# Neural-network predictions (not first-principles results)

compound; space group; case; method; remark; result
S in Cu at 400 K; -; -; ML-r²SCAN; -; free energy of grain boundary segregation -1.04 eV
hexagonal BeCrEr3S7; P63; -; ML-r²SCAN and PBEsol+U; -; electronic dielectric constant 8.2
Pt5Pd2Ga; I4/mcm; -; ML-LDA; -; bulk modulus K 260 GPa
CaMg2Sb2 (10-11)/PbSe (111) stack; -; -; ML-r²SCAN+rVV10; this method failed a lab check; ideal work of separation (W_sep) 0.66 J/m2
cubic Ni2Sr; Fd-3m; (331) face; ML-r²SCAN; -; electron work function 2.61 eV
cubic Cr4CuRhS8; F-43m; -; ML-HSE06; -; estimated bandgap 0.04 eV
Au (111) bonded to rock salt-structured CaO (110); -; -; ML-r²SCAN+rVV10 with HSE06 band edges; -; Schottky barrier Φ_n 2.85 eV
Rb2KMnCl6; P21/c; (110) surface, from the bulk band edges; ML-HSE06; -; IP 6.70 eV